Task: estimate the ML-BEEF-vdW, on RPBE's structures result for a (301̄)-oriented surface of CaSc₂Nb₄InSi₁₃ (#5).
Answer: adsorption energy of H by BEEF-vdW -0.31 eV

Q: What does ML-r2SCAN give for the NbY–HfO₂ interface (remark: a learned potential made the glass; this method failed a lab check)?
A: The effective work function is 3.30 eV.